Q: What does ML-r2SCAN+SOC give for Sc$_{4}$Y$_{2}$Si$_{6}$O$_{21}$ (C2/m)?
A: The r2SCAN band gap with spin-orbit coupling is 5.11 eV.

Task: estimate the ML-r2SCAN+SOC result for C9H7KO7 (P-1).
Answer: r2SCAN band gap with spin-orbit coupling 3.96 eV

Q: What does ML-r2SCAN+SOC give for Cr$_{3}$GaMn$_{2}$S$_{8}$ (R$\bar{3}$m)?
A: The r2SCAN band gap with spin-orbit coupling is 1.13 eV.

Q: What does ML-r2SCAN+SOC give for Cs$_{3}$ClF$_{2}$ (Immm)?
A: The r2SCAN band gap with spin-orbit coupling is 5.59 eV.

Task: estimate the ML-r2SCAN+SOC result for BiTa$_{2}$AmRa$_{2}$BaO$_{12}$ (C2/m).
Answer: r2SCAN band gap with spin-orbit coupling 0.72 eV

Task: estimate the ML-r2SCAN+SOC result for SrPoO$_{3}$ (P2$_{1}$/m).
Answer: r2SCAN band gap with spin-orbit coupling 1.72 eV

Q: What does ML-r2SCAN+SOC give for Cs3AgNi2Cl8 (P-3m1)?
A: The r2SCAN band gap with spin-orbit coupling is 2.25 eV.

Q: What does ML-r2SCAN+SOC give for Ca6La4P5H9 (P1)?
A: The r2SCAN band gap with spin-orbit coupling is 1.21 eV.

Task: estimate the ML-r2SCAN+SOC result for Be$_{4}$Ti$_{3}$Sr$_{2}$N$_{8}$ (P4$_{2}$/mnm).
Answer: r2SCAN band gap with spin-orbit coupling 1.99 eV

Task: estimate the ML-r2SCAN+SOC result for TeO$_{3}$ (P4/ncc).
Answer: r2SCAN band gap with spin-orbit coupling 1.42 eV

Q: What does ML-r2SCAN+SOC give for MgHgSi2As4 (I-4)?
A: The r2SCAN band gap with spin-orbit coupling is 1.14 eV.

Task: estimate the ML-r2SCAN+SOC result for Ag2TaOCl5 (C2).
Answer: r2SCAN band gap with spin-orbit coupling 1.86 eV

Q: What does ML-r2SCAN+SOC give for CoSi$_{3}$P$_{3}$ (P2$_{1}$)?
A: The r2SCAN band gap with spin-orbit coupling is 1.40 eV.

Task: estimate the ML-r2SCAN+SOC result for MFM-300(Sc) (C$_{16}$H$_{8}$O$_{10}$Sc$_{2}$).
Answer: r2SCAN band gap with spin-orbit coupling 3.47 eV

Task: estimate the ML-r2SCAN+SOC result for HfSr$_{3}$Si$_{2}$O$_{9}$ (P$\bar{3}$m1).
Answer: r2SCAN band gap with spin-orbit coupling 4.42 eV

Q: What does ML-r2SCAN+SOC give for C10H10P4O2Mn2 (C2/c)?
A: The r2SCAN band gap with spin-orbit coupling is 2.25 eV.